| Compound | Symmetry | System | Theory | Ionization potential (IP) [eV] |
|---|---|---|---|---|
| LiCuO2 | I4/m | (121) surface, from the bulk band edges | ML-r2SCAN+U+rVV10 | 6.88 |
| Al3AsP2 | Cmc21 | (100) surface, from the bulk band edges | ML-r2SCAN+rVV10 | 5.92 |
| SbPS | P21/c | (010) surface, from the bulk band edges | ML-r²SCAN | 5.38 |
| orthorhombic Gd$_{3}$GaS$_{6}$(010) | Cmc2$_{1}$ | from the bulk band edges | ML-r2SCAN+rVV10 | 6.91 |
| Ca5In2Se2S6 | P-3m1 | (01-13) surface, from the bulk band edges | ML-r2SCAN+rVV10 | 5.09 |
| trigonal ZnSbAs$_{7}$Pb$_{3}$O$_{22}$(11$\bar{2}$0) | P3m1 | from the bulk band edges | ML-r²SCAN | 7.18 |
| Y3BiO7 | Cmcm | (010) surface, from the bulk band edges | ML-r²SCAN | 6.11 |
| orthorhombic BaMn$_{2}$O$_{4}$(100) | Pbcm | from the bulk band edges | ML-HSE06 | 3.50 |